Machine-learning estimates (not first-principles results):

(1 0 0) MnAuP surface [F-43m] by ML-r2SCAN → vacuum work function 4.67 eV
Ag alloyed with H (T = 450 K) by ML-r2SCAN → Gibbs energy of GB segregation -0.01 eV